Estimated by a model fitted to DFT

Cr (110) (Im-3m)/Mo₃B₂ (110) (P4/mbm) by ML-estimated r2SCAN+rVV10 → work of separation 5.19 J/m²
Hf₅Ge₃ (10-10) (P6₃/mcm)/Sb₂Se₃ (101) (Pnma) by ML-estimated r2SCAN+rVV10 (remark: this method failed a lab check: work of separation) → work of separation 2.66 J/m²
GeSe (100) (Pnma)/MgCO₃ (10-14) (R-3c) by ML-estimated r2SCAN+rVV10 → work of separation 0.32 J/m²
Sc₃InN (100) (Pm-3m)/BaSe (100) (Fm-3m) by ML-estimated r2SCAN+rVV10 (remark: this method failed a lab check: work of separation) → work of separation 1.17 J/m²
P21/c As2Se3(010) on Fm-3m RbBr(110) by ML-estimated r2SCAN+rVV10 → work of separation 0.23 J/m²
Ca₃WO₆ (010) (P2₁/c)/Si₃Ge (112) (P-4m2) [diamond structure (110)] by ML-estimated r2SCAN+rVV10 → work of separation 1.92 J/m²
LaH₂ (110) (Fm-3m)/Sn (110) (I4₁/amd) by ML-estimated r2SCAN+rVV10 → work of separation 1.44 J/m²
ZrSi₂ (021) (Cmcm)/MoP (0001) (P-6m2) by ML-estimated r2SCAN+rVV10 → work of separation 4.28 J/m²
Ag₃Sn (100) (Pmmn)/AlInN₂ (100) (Pmc2₁) [wurtzite (11-20)] by ML-estimated r2SCAN+rVV10 (remark: this method failed a lab check: work of separation) → work of separation 1.65 J/m²
P63/mmc Tc(10-10) on P-3m1 HfS2(0001) by ML-estimated r2SCAN+rVV10 (remark: this method failed a lab check: work of separation) → work of separation 1.62 J/m²
Fdd2 Y3Ge5(011) on Cmcm YGe3(010) by ML-estimated r2SCAN+rVV10 → work of separation 2.13 J/m²
Hf₅Te₄ (110) (I4/m)/YCo₅ (10-10) (P6/mmm) by ML-estimated r2SCAN+rVV10 → work of separation 2.6 J/m²
Hf₂Si (211) (I4/mcm)/ZrC (100) (Fm-3m) by ML-estimated r2SCAN+rVV10 → work of separation 2.7 J/m²
V₃B₄ (001) (Immm)/ErSb (100) (Fm-3m) by ML-estimated r2SCAN+rVV10 → work of separation 2.98 J/m²
Ce (001)/TiB (101) by ML-estimated r2SCAN+rVV10 (remark: this method has passed no lab check, and failed one on pairs that react) → work of separation 3.35 J/m²
BaZrO₃ (100) (Pm-3m)/BaTiO₃ (100) (Amm2) by ML-estimated r2SCAN+rVV10 → work of separation 2.9 J/m²
Be (0001) (P6₃/mmc)/NaMgAs (001) (P4/nmm) by ML-estimated r2SCAN+rVV10 (remark: this method failed a lab check: work of separation) → work of separation 0.62 J/m²
CuAl (001) (C2/m)/GeTe (110) (Fm-3m) by ML-estimated r2SCAN+rVV10 (remark: this method failed a lab check: work of separation) → work of separation 1.4 J/m²
Dy (0001) (P6₃/mmc)/Li₂O (111) (Fm-3m) by ML-estimated r2SCAN+rVV10 (remark: this method failed a lab check: work of separation) → work of separation 0.69 J/m²
ThSe (100) (Fm-3m)/LaOCl (001) (P4/nmm) by ML-estimated r2SCAN+rVV10 (remark: this method failed a lab check: work of separation) → work of separation 0.93 J/m²
Ag (100) (Fm-3m)/InVO₄ (001) (Cmcm) by ML-estimated r2SCAN+rVV10 (remark: this method failed a lab check: work of separation) → work of separation 1.66 J/m²
LuIr₂ (100) (Fd-3m)/Nb₂AlC (0001) (P6₃/mmc) by ML-estimated r2SCAN+rVV10 → work of separation 5 J/m²
Cu (100) (Fm-3m)/LiNbO₂ (0001) (P6₃/mmc) by ML-estimated r2SCAN+rVV10 (remark: this method failed a lab check: work of separation) → work of separation 1 J/m²
MgNb₂O₆ (100) (Pbcn)/MnTiO₃ (01-12) (R-3) by ML-estimated r2SCAN+rVV10 → work of separation 1.55 J/m²